Approximate values from a learned model (not first-principles results):

ML-r²SCANh predicts that Ca₆O₈Sn (Fm3̄m) has an ε(0) of 10.5.